Formula  Symmetry  Case  Theory  Average electron effective mass [m0]
LiB2N2H11  P21/c  -  ML-r2SCAN+rVV10  1.47
CsPaN2  I-42d  -  ML-r2SCAN  1.57
orthorhombic potassium lithium cobalt fluoride (KLiCoF$_{5}$)  #21  -  ML-r2SCAN  36
trigonal lanthanum platinum tungsten oxide (LaPtWO$_{6}$)  #163  -  ML-r2SCAN  3.2
triclinic C$_{10}$H$_{12}$Li$_{2}$O  #2  -  ML-r2SCAN+rVV10  5.1
triclinic Na$_{4}$O$_{18}$P$_{6}$Sn  #1  -  ML-r2SCAN+rVV10  3.0
K3US4  Cmmm  -  ML-r2SCAN  9.9
cubic ordered Sn$_{0.0625}$Si$_{0.9375}$F$_{4}$  #215  -  ML-r2SCAN  1.62
rhombohedral ordered Rb$_{0.5}$K$_{0.5}$SnBr$_{3}$  #146  -  ML-r2SCAN+rVV10  0.69
orthorhombic bismuth magnesium hydride (BiMgH$_{5}$)  #62  -  ML-r2SCAN+U  0.44
tetragonal BrINa  #139  carriers: electrons  ML-HSE06 with spin-orbit coupling where it matters, over all directions  0.58
Tl4CdIn4Co3Cl24  P3m1  -  ML-r2SCAN+U+rVV10  12.4